Ta<sub>2</sub>GaC (0001) [P6<sub>3</sub>/mmc] contact on silicon disulfide (110) [Ibam] | ML-r2SCAN+rVV10 with HSE06 band edges (remark: this method failed a lab check) | electron barrier 1.97 eV